# A fitted model's guesses for materials that may not exist

According to ML-r2SCAN meta-GGA, CdClO3Sb in Pnma, No. 62 has an electronic polarisability of 11 Å³ per formula unit.
According to ML-r2SCAN+rVV10, As4Bi3Pd in Amm2, No. 38 has a cohesive energy with spin-orbit coupling of 2.8 eV/atom.